According to ML-r²SCAN, Mn2ZnSe2S [Cmc21] (at 300 K) has a κ_lat without phonon-isotope scattering of 8.3 W m⁻¹ K⁻¹.

According to ML-r²SCAN, a Li₄EuIn(1 1 0) slab [F4̄3m] has a surface energy γ of 0.62 J/m^2.

At the ML-r²SCAN+rVV10 level, Co₂CdGeTe₄ [P4/mmm] (remark: without LO-TO splitting) shows a maximum zone-center phonon frequency (no LO-TO splitting) of 205 cm⁻¹.

At the ML-r²SCAN with HSE06 band edges level, Ca2In on 4H-SiC(000-1) (remark: this method failed a lab check) shows a φBn of 2.37 eV.